Estimated by a model fitted to DFT

According to ML-estimated HSE06, a single Cu interstitial with a single S atom replacing N as its nearest neighbour in wurtzite GaN has a binding energy of the pair in charge state +2 of -0.35 eV.
At the ML-predicted r2SCAN level, interstitial Hf atoms [+2] in zinc-blende GaP shows a migration enthalpy of 1.59 eV.
According to ML-predicted HSE06, a Co interstitial beside Ge substituting for In in bixbyite In2O3 (space group Ia-3) (remark: shallow levels aren't counted) has a transition level below conduction band (+3/+2) of 0.97 eV.
At the ML-HSE06 level, Se occupying one As site next to substitutional Sb on the Ga site in zinc-blende GaAs shows a neutral-state association energy of 0.12 eV.
At the ML-predicted HSE06 level, As in place of one O atom paired with Y on the Si site in alpha-quartz SiO2 (space group P3221) (remark: shallow levels aren't counted) shows a transition level above valence band (+3/+2) of 1.05 eV.
According to surrogate HSE06, Sc on Zn's site next to interstitial Cl in zinc-blende ZnTe has a Fermi-level-dependent binding energy at mid-gap of 0.67 eV.
At the estimated HSE06 level, substitutional Zn on the C site and B at a site normally held by C on neighbouring sites in 4H-SiC (space group P63mc) shows a binding energy associated with B_C(-1) + Zn_C(-2) → B_C–Zn_C(-3) of -0.89 eV.
At the ML-HSE06 level, the 1NN complex of a single Ga atom replacing Ge with substitutional Cd on the Ge site in quartz-type GeO2 (remark: shallow levels aren't counted) shows a transition level below conduction band (+1/0) of 4.73 eV.
At the ML-HSE06 level, Cl substituting O and migrating via a O vacancy in charge state +3 in ZrO2 (tetragonal) shows a migration barrier of 1.39 eV.
At the surrogate HSE06 level, a complex of carbon substituting for oxygen and an I_O substitution in HfZrO4 (space group Pc) (an ordered alloy) shows a binding energy associated with C_O(-2) + I_O(-1) → C_O–I_O(-3) of 0.22 eV.
At the estimated HSE06 level, the nearest-neighbour configuration of a single Mg atom replacing Sn and the In-on-Sn substitution in rutile SnO2 (remark: shallow levels aren't counted) shows a transition level below conduction band (-2/-3) of 0.88 eV.
According to surrogate HSE06, one Co atom in an interstitial position next to the Al-on-Sn substitution in litharge-type SnO has a reaction energy gain for Al_Sn(-1) + Co_i(+2) → Al_Sn–Co_i(+1) of 0.97 eV.
At the surrogate HSE06 level, B on the Hf sublattice and F at an interstitial site on neighbouring sites in monoclinic HfO2 (remark: shallow levels aren't counted) shows a -3/-4 ionization level above the VBM of 5.61 eV.
According to ML-estimated HSE06, one Cr atom in an interstitial position as a nearest neighbour of a single Lu atom replacing B in bulk hexagonal BN has a binding energy at E_F = the conduction band's bottom of 1.59 eV.
According to surrogate r2SCAN, Ga(i) carrying total charge 0 in Si (space group Fd-3m) (diamond-cubic) has a migration barrier of 1.16 eV.
At the ML-predicted HSE06 level, a C interstitial beside a vacant Mg site in rock-salt MgO shows a binding energy (positive if they attract) (Fermi level at the valence band's top) of 3.52 eV.
At the surrogate HSE06 level, the Te_O-Zr_In pair in InGaZnO4 (space group P2/m) (an ordered alloy) shows a binding energy (positive if they attract) (Te_O(0) + Zr_In(+1) → Te_O–Zr_In(+1)) of 0.05 eV.
At the ML-HSE06 level, the V_Si defect immediately neighbouring substitutional Ta on the Si site in zinc-blende SiGe (space group F-43m) (an ordered alloy) (remark: shallow levels aren't counted) shows a (-2/-3) level measured from the valence band maximum of 1.07 eV.
At the ML-estimated r2SCAN level, vacancy-mediated P diffusion in ZnSe (space group F-43m) (zinc-blende, on Zn's site, paired with a vacancy of Zn, charge +1) shows a rate-limiting migration barrier of 2.34 eV.
At the estimated HSE06 level, interstitial Cr next to interstitial N in zinc-blende BAs (remark: shallow levels aren't counted) shows a transition level below conduction band (0/-1) of 0.01 eV.
At the surrogate HSE06 level, a complex of an extra Cu atom between lattice sites and a single Cl atom replacing O at nearest-neighbour separation in beta-Ga2O3 (space group C2/m) shows a binding energy (Fermi level at the host's own trapped hole's level) of -0.68 eV.
At the ML-predicted r2SCAN level, the +1 state of interstitially diffusing Pt in cuprite Cu2O shows a kinetic barrier to long-range diffusion of 0.78 eV.
At the estimated HSE06 level, Br on N's site next to Sn on Al's site in wurtzite AlN (space group P63mc) shows an energy gain upon Br_N(0) + Sn_Al(-1) → Br_N–Sn_Al(-1) of 1.11 eV.
At the ML-HSE06 level, a complex of an extra, interstitial carbon atom and an extra, interstitial copper atom in germanium shows a pair binding energy (C_i(-1) + Cu_i(+1) + e⁻ → C_i–Cu_i(-1)) of 1.02 eV.